| Compound | Symmetry | Theory | G [GPa] |
|---|---|---|---|
| Pt₂Ni₃Ga₇Zr₈ | C2/m | ML-r²SCAN | 77 |
| WZnSi | P4/nmm | ML-GGA-PBEsol | 106 |